Estimates from a network trained on simulations (not simulated directly)

TiSi31 (I-43m, #217), Bi replacing Si (Bi_Si)
functional: ML-HSE06
remark: further charges may be stable
E(+1/0) - E_VBM: 0.84 eV